formula & symmetry & case & functional & remark & result \\
\hline
Ca$_3$Sc$_2$Si$_3$O$_{12}$ garnet & - & Sc-on-Si antisite, in the growth that favours it most & ML-r²SCAN with HSE06 band edges & further charges may be stable & energy of defect formation with the Fermi level at the gap centre 1.06 eV \\
CuS(0001) (P6$_3$/mmc) contact on ZrS$_2$(0001) (P$\bar{3}$m1) & - & - & ML-r²SCAN+rVV10 with HSE06 band edges & this method failed a lab check & electron injection barrier 0.22 eV \\
K2MgMnSc2O6 & Fddd & - & ML-r²SCAN+U & - & E$_{form}$ -2.86 eV per atom \\
InAl$_3$As$_4$ & P$\bar{4}$3m & Sn at the In position, in the growth that favours it most & ML-r²SCAN with HSE06 band edges & further charges may be stable & energy of defect formation with the Fermi level at the gap centre 0.10 eV \\